Values estimated by a neural network (not calculations)

Calculations on a LaRh<sub>3</sub> contact to InAs (001) with ML-r²SCAN yield an interface energy of -0.4 J/m².